These calculated values have been blurred a little, so none is exact

At the approximate HSE06 level, the nearest-neighbour pair of the Lu-on-Hf substitution and C occupying one O site in m-HfO2 shows a position of the +3/+2 level above the VBM of 2.7 eV.

At the approximate HSE06 level, an Al atom occupying a C site next to substitutional O on the C sublattice in cubic diamond (C) shows a transition level above valence band (-1/-2) of 4.84 eV.

At the approximate HSE06 level, a hydrogen atom at an interstitial site beside silicon on the hafnium site in hafnon, HfSiO4 shows a transition level for +2/+1 relative to the VBM of 0.74 eV.

According to approximate HSE06, the B_C-P_Si complex in 4H-SiC has an association energy for B_C(0) + P_Si(+1) → B_C–P_Si(+1) of 0.36 eV.